# Properties predicted by machine learning (not simulated directly)

crystal  symmetry  theory  energy of formation [eV per atom]
rhombohedral LaPd4CuMg2  #166  ML-r2SCAN meta-GGA  -0.59
rhombohedral Hf3SiW3N10  #166  ML-r2SCAN meta-GGA  -1.06